Rough figures, taken from calculations and perturbed at random

{"compound": "HfO2", "space_group": "Pca21", "system": "complex of N replacing an O atom and a vacancy on the O site", "method": "approximate HSE06", "remark": "a level of N_O–v_O may be missing", "thermodynamic charge transition level (0/-1) from the valence band [eV]": 3.97}
{"compound": "4H-SiC", "system": "Ga-on-Si substitution paired with the Ga_Si substitutional defect at nearest-neighbour distance", "method": "approximate HSE06", "energy of the -1/-2 transition above the valence band top [eV]": 0.57}